Neural-network predictions for materials that may not exist:

PSe$_{4}$SrTl [No. 11] / an ML model of an optimally tuned hybrid with spin-orbit coupling / estimated electronic band gap 2.46 eV
CaO$_{8}$Sb$_{4}$ [No. 2] / ML-HSE06 / estimated electronic band gap 3.05 eV
Nd7Ir16HoO48 [P-31m] / ML-HSE06 (remark: 4f levels left out) / estimated electronic band gap 0.35 eV
GeKLa$_{3}$Te$_{3}$ [No. 214] / ML-HSE06 / estimated electronic band gap 0.44 eV
AlCrMg$_{7}$O$_{7}$PdS$_{3}$ [No. 2] / ML-HSE06 / estimated electronic band gap 1.04 eV
B$_{2}$Br$_{8}$KTl [No. 148] / ML-HSE06 / estimated electronic band gap 5.42 eV
Al$_{4}$CuF$_{30}$MgZn$_{4}$ [No. 2] / ML-HSE06 / estimated electronic band gap 1.59 eV
FrNbO$_{8}$P$_{2}$ [No. 12] / ML-HSE06 / estimated electronic band gap 4.25 eV
B$_{2}$BaCeCo$_{5}$S$_{12}$ [No. 2] / ML-HSE06 / estimated electronic band gap 1.52 eV
Ba3SrSc2Ta2O12 [P1] / ML-HSE06 / estimated electronic band gap 4.82 eV
IrLa$_{3}$O$_{18}$Si$_{6}$ [No. 143] / ML-DD-r2SCANH / estimated electronic band gap 5.77 eV
CuGe31Sb8As24 [R3m] / ML-HSE06 / estimated electronic band gap 0.00 eV
Hf2Au4ZnP [Pnnm] / ML-HSE06 / estimated electronic band gap 0.00 eV
AcH$_{4}$La [No. 141] / ML-HSE06 / estimated electronic band gap 0.00 eV
K2CoAtO6 [C2/m] / ML-HSE06 / estimated electronic band gap 2.54 eV
CeSc2Be6Te13 [P63/mcm] / ML-HSE06 / estimated electronic band gap 0.00 eV
PtMoSe4 [Cm] / ML-GW (G0W0@r2SCAN) / estimated electronic band gap 1.01 eV
Ag$_{2}$Hf$_{2}$SeTe$_{3}$ [No. 5] / ML-GW (G0W0@r2SCAN) / estimated electronic band gap 0.61 eV
AgBaS$_{4}$Y$_{2}$ [No. 87] / ML-HSE06 / estimated electronic band gap 0.00 eV
Ga12Al3BiAs16 [I-43m] / ML-GW (G0W0@r2SCAN) / estimated electronic band gap 0.76 eV
MoRb2I2Cl4 [I4/mmm] / ML-HSE06 / estimated electronic band gap 1.27 eV
AlAsMgO$_{5}$ [No. 15] / ML-GW (G0W0@r2SCAN) / estimated electronic band gap 6.27 eV
Ba$_{3}$S$_{2}$Se$_{2}$Sr$_{3}$Te$_{2}$ [No. 164] / ML-GW (G0W0@r2SCAN) / estimated electronic band gap 3.29 eV
AuCu$_{2}$Se$_{4}$Ta [No. 111] / an ML model of an optimally tuned hybrid with spin-orbit coupling / estimated electronic band gap 2.19 eV